Properties predicted by machine learning for known or invented materials:

ML-r²SCAN predicts that MgAuSb2 in P-3m1 has an elastic stiffness constant C33 of 95 GPa.

ML-r²SCAN predicts that Y7Tl7Cd4Hg8Te26 in C2/c has a D_calc of 6.96 g/cm³.

ML-r²SCAN+rVV10 gives Be2CoSb2 in Cmc21 an imaginary part of the dielectric constant due to interband transitions at 1.25 eV of 17.8.

ML-r²SCAN+rVV10 gives SnTeSe in R-3m a density of states at the Fermi level of 0.251 per eV per atom.